Rough figures, taken from calculations and perturbed at random

Crystal  Symmetry  System  Functional  Remark  Result
rock-salt MgO  #225  diffusion of Mg-site Ni via Mg vacancies, 2- charge state, unpaired electrons: 2  approximate HSE  -  migration barrier (in all three dimensions) 1.64 eV
CdTe  F-43m  Cl migration by the vacancy mechanism, zinc-blende, on Te's site, paired with a vacancy of Te, charge +3  approximate r²SCAN  The guest and the vacancy have formal charges of one sign, so they may repel, and be kept together only by the definition; The lowest form's or the saddle's largest moves, in the smaller cell and then in HSE06, add up to over 0.8 Å, so HSE06's value is less sure  migration barrier (in all three dimensions) 1.01 eV
ordered ferroelectric Hf₀.₅Zr₀.₅O₂  #7  Asᵢ migration, 5+ charge state  approximate r²SCAN  -  migration barrier (along [1 0 0]) 2.01 eV